# Machine-learning estimates for materials that may not exist

| Formula | Symmetry | Method | Pugh's ductility index (B/G) |
|---|---|---|---|
| LiBi2O3F | I4_132 | ML-r2SCAN+rVV10 | 1.92 |
| CdAl4As4O | R3m | ML-r²SCAN | 1.97 |
| Zr4Fe3As6 | Pnma | ML-r²SCAN | 1.73 |
| Ba2CuCl6 | P21/c | ML-r2SCAN+U | 2.21 |